# Surrogate-model predictions for possibly hypothetical materials

[ML-DFT (r2SCAN)] FeAlSi (space group Fdd2, orthorhombic): resistivity–mean free path product along the worst axis = 35.3 ×10⁻¹⁶ Ω m²
[ML-DFT (r2SCAN)] La3Al4Fe6SiNi2 (space group Amm2, orthorhombic): resistivity–mean free path product along the worst axis = 48.2 ×10⁻¹⁶ Ω m²
[ML-DFT (r2SCAN)] Y5Ag4Au4 (space group R-3, rhombohedral): resistivity–mean free path product along the worst axis = 26.5 ×10⁻¹⁶ Ω m²
[ML-DFT (r2SCAN)] Ba2Ta18Co3Sn9Rh5 (space group Cmmm, orthorhombic): resistivity–mean free path product along the worst axis = 109 ×10⁻¹⁶ Ω m²
[ML-r²SCAN+rVV10] Ba2MgPt4Sb3 (space group P-4m2, tetragonal): resistivity–mean free path product along the worst axis = 30.7 ×10⁻¹⁶ Ω m²
[ML-DFT (r2SCAN)] AgOsZn11 (space group C2/m, monoclinic): resistivity–mean free path product along the worst axis = 22.0 ×10⁻¹⁶ Ω m²
[ML-r²SCAN+rVV10] La14NbSn9Rh7 (space group P63mc, hexagonal): resistivity–mean free path product along the worst axis = 95 ×10⁻¹⁶ Ω m²
[ML-DFT (r2SCAN)] La3Tm2Ru2 (space group C2/c, monoclinic): resistivity–mean free path product along the worst axis = 36.2 ×10⁻¹⁶ Ω m²
[ML-DFT (r2SCAN)] Ba6Ag3Zn (space group P4/mmm): resistivity–mean free path product along the worst axis = 32.0 ×10⁻¹⁶ Ω m²
[ML-r²SCAN+rVV10] BaLa5Te6 (space group C2/m): resistivity–mean free path product along the worst axis = 21.7 ×10⁻¹⁶ Ω m²
[ML-DFT (r2SCAN)] Zn2Bi2O5 (space group P4/mmm, tetragonal): resistivity–mean free path product along the worst axis = 99 ×10⁻¹⁶ Ω m²
[ML-DFT (r2SCAN)] BaSi4 (space group I4/mmm, tetragonal): resistivity–mean free path product along the worst axis = 79 ×10⁻¹⁶ Ω m²
[ML-DFT (r2SCAN)] Zr2Nb2Sc (space group I4/mmm, tetragonal): resistivity–mean free path product along the worst axis = 16.4 ×10⁻¹⁶ Ω m²
[ML-DFT (r2SCAN)] Sc5Rh4In (space group P3m1, trigonal): resistivity–mean free path product along the worst axis = 27.0 ×10⁻¹⁶ Ω m²
[ML-DFT (r2SCAN)] La3YTh3Sn12 (space group R3): resistivity–mean free path product along the worst axis = 48.7 ×10⁻¹⁶ Ω m²
[ML-r²SCAN+rVV10] Ba2SnGeN (space group P21/m, monoclinic): resistivity–mean free path product along the worst axis = 264 ×10⁻¹⁶ Ω m²
[ML-DFT (r2SCAN)] ordered Ta2.5Nb0.5Sn (space group Immm, orthorhombic): resistivity–mean free path product along the worst axis = 17.6 ×10⁻¹⁶ Ω m²
[ML-DFT (r2SCAN)] ordered Mg0.5Zn0.5P (space group P4/mmm, tetragonal): resistivity–mean free path product along the worst axis = 64 ×10⁻¹⁶ Ω m²
[ML-DFT (r2SCAN)] Ag4Ge (space group I4/m): resistivity–mean free path product along the worst axis = 15.8 ×10⁻¹⁶ Ω m²
[ML-DFT (r2SCAN)] TiW3Si2 (space group C2/c, monoclinic): resistivity–mean free path product along the worst axis = 25.3 ×10⁻¹⁶ Ω m²
[ML-r²SCAN+rVV10] Ca4Pd3Ni8 (space group P-4m2, tetragonal): resistivity–mean free path product along the worst axis = 26.7 ×10⁻¹⁶ Ω m²
[ML-DFT (r2SCAN)] RhBi (space group C2/m, monoclinic): resistivity–mean free path product along the worst axis = 26.0 ×10⁻¹⁶ Ω m²
[ML-DFT (r2SCAN)] Y7Fe2Se2 (space group Imm2): resistivity–mean free path product along the worst axis = 164 ×10⁻¹⁶ Ω m²
[ML-DFT (r2SCAN)] ThC2 (space group I4/mmm): resistivity–mean free path product along the worst axis = 12.9 ×10⁻¹⁶ Ω m²